crystal & space group & system & theory & remark & result \\
\hline
a-SiO$_{2}$/a-HfO$_{2}$ heterostructure with a ternary oxide interlayer of 75 cation% Na and 25 cation% Mo & - & - & ML-r²SCAN & a learned potential made the glass; this method failed a lab check; the HfO2 is largely crystalline & Vth change -1.40 V \\
Cu$_{2}$ZnSiTe$_{3}$S & Cm & Ga at the Si position & an ML model of the study of a defect (r2SCAN, against HSE06's band edges) & further charges may be stable & defect formation energy at mid-gap under the most favorable growth conditions -0.1 eV \\
a-Al$_{0.57}$Y$_{0.24}$Si$_{0.11}$Ti$_{0.08}$O$_{1.59}$ & - & - & an ML model of a learned potential & - & mass per unit volume 3.5 g/cc \\
cubic NdN (100)/cubic HfMo$_{2}$ (110) & - & - & ML-r2SCAN+rVV10 & this method failed a lab check & work of separation W$_{sep}$ 2.7 J/m2 \\
BaGe$_{2}$P$_{2}$ & P4$_{2}$mc & Sn at the P position, under the most favorable growth conditions for the defect & ML-r2SCAN with HSE06 band edges & further charges may be stable & energy of defect formation with the Fermi level at the gap centre 1.7 eV \\
Al$_{4}$Cd$_{2}$Si$_{3}$GeO$_{16}$ & P2$_{1}$ & Al on the Cd site & ML-r2SCAN with HSE06 band edges & further charges may be stable & (+1/0) donor level above the valence band 4.7 eV \\
CaAu & Cmcm & pair of Au_Ca and Ca_Au antisite defects, charge: 0 & ML-r²SCAN & - & site-exchange energy for two neighboring atoms 2.9 eV \\
PaTe$_{2}$Br$_{2}$ & P3 & - & ML-HSE & - & estimated E$_{gap}$ 1.2 eV \\
K$_{4}$SnCl$_{6}$ & R-3c & - & ML-r2SCAN+rVV10 & - & CBM effective mass 2.0 m_0 \\
interface of Ge$_{0.46875}$Si$_{0.53125}$ with Al$_{0.625}$Ga$_{0.375}$As$_{0.875}$Sb$_{0.125}$ on a (110) Ge substrate & - & - & ML-HSE06 + spin-orbit coupling & this method failed a lab check & valence band lineup (Si$_{0.53125}$Ge$_{0.46875}$ measured from Al$_{0.625}$Ga$_{0.375}$As$_{0.875}$Sb$_{0.125}$) 0.3 eV \\
interface of Ga$_{0.5}$Al$_{0.5}$As with In$_{0.0625}$Ga$_{0.9375}$As$_{0.875}$P$_{0.125}$ on a (001) GaAs substrate & - & - & ML-HSE06 + spin-orbit coupling & this method failed a lab check & valence band lineup (Al$_{0.5}$Ga$_{0.5}$As measured from In$_{0.0625}$Ga$_{0.9375}$As$_{0.875}$P$_{0.125}$) -0.3 eV \\
InAs/In0.4375Ga0.5625Sb on AlSb(110) & - & - & ML-HSE06 + spin-orbit coupling & this method failed a lab check & valence band lineup (InAs measured from In$_{0.4375}$Ga$_{0.5625}$Sb) -0.7 eV \\
cubic SrF$_{2}$ (110)/monoclinic Bi$_{2}$In$_{4}$S$_{9}$ (100) junction & - & - & ML-r2SCAN+rVV10 with HSE06 band edges & - & valence band lineup (SrF$_{2}$ measured from Bi$_{2}$In$_{4}$S$_{9}$) -2.9 eV \\
monoclinic Sc3MnNb15Rh9C19 & C2/m, No. 12 & C–Mn antisite pair, charge: 0 & ML-r²SCAN & - & site-exchange energy for two neighboring atoms 5.5 eV \\
amorphous aluminum tantalum oxynitride (Ta/(Al+Ta) = 0.46, N/(N+O) = 0.18) & - & - & ML-r2SCAN with HSE06's shift & a learned potential made the glass; this method failed a lab check & estimated Tauc bandgap E$_{g}$ 4.0 eV \\
ordered InAs$_{0.25}$P$_{0.75}$ & P-43m & neutral missing In atom, In-rich & ML-r2SCAN+rVV10 & - & energy of formation 4.4 eV \\
LaCo2AlO5 & C2/c & - & ML-r2SCAN+U and HSE06 & - & clamped-ion dielectric permittivity ε(∞) 3.9 \\
MgO (magnesium oxide) & P6$_{3}$mc & (20-21) slab & ML-r²SCAN & - & ionization energy 5.3 eV \\
NbNi$_{4}$Mg & F-43m & - & ML-r²SCAN & - & formation energy per atom -0.2 eV atom⁻¹ \\
single-layer ZrS$_{3}$ contacted by Ru (10-10) & - & - & ML-r2SCAN+rVV10 with HSE06 band edges & this method failed a lab check & electron Schottky barrier 0.2 eV \\
N-doped Cu at 900 K & - & - & ML-r²SCAN & - & segregation free energy at grain boundaries (ΔF$_{seg}$) -0.6 eV \\
CaPd3In9 & C2/m & - & ML-r²SCAN & - & formation energy per atom -0.4 eV atom⁻¹ \\
Zr$_{4}$GaC$_{2}$ & P6$_{3}$/mmc & (10-11) slab & ML-r²SCAN & - & electron work function 3.5 eV \\
LaSbO$_{4}$ (lanthanum orthoantimonate) & P2$_{1}$/c & F at the O position & ML-r2SCAN with HSE06 band edges & further charges may be stable & (0/-1) acceptor level above the valence band 3.6 eV \\
interface of In$_{0.3125}$Al$_{0.375}$Ga$_{0.3125}$As with Ga$_{0.125}$In$_{0.875}$P on a (001) GaAs substrate & - & - & ML-HSE06 + spin-orbit coupling & this method failed a lab check & conduction band lineup (In$_{0.875}$Ga$_{0.125}$P measured from In$_{0.3125}$Al$_{0.375}$Ga$_{0.3125}$As) -0.2 eV \\
cubic lead samarium aluminum oxide (Pb2SmAl3O8) & No. 224 & Pb and Al on each other's sites, charge: 0 & ML-r²SCAN & - & site-exchange energy for two neighboring atoms 2.6 eV \\
VB$_{2}$/SiGe (001) metal-semiconductor junction & - & - & ML-r2SCAN with HSE06 band edges & this method failed a lab check & electron Schottky barrier 0.7 eV \\
Pd$_{2}$PtBi$_{2}$Ge & P-1 & neutral missing Pt atom, Pt-rich & ML-r2SCAN+rVV10 & - & energy of formation 1.3 eV \\
Mg2CdZn2Te5 & I-4m2 & Ni on Zn's site & ML-HSE & further charges may be stable & (0/-1) acceptor level above the valence band 1.4 eV \\
amorphous Ta52Sn48 oxide & - & - & ML-r2SCAN with HSE06's shift & a learned potential made the glass; this method failed a lab check & estimated Tauc bandgap E$_{g}$ 4.1 eV \\
DyPdSbO$_{6}$ & P312 & - & ML-r²SCAN & - & formation energy per atom -1.9 eV atom⁻¹ \\
Pnma BaCl2(101) on R-3c Al2O3(0001), fit 2 & - & - & ML-r2SCAN+rVV10 & this method failed a lab check & work of separation W$_{sep}$ 0.9 J/m2 \\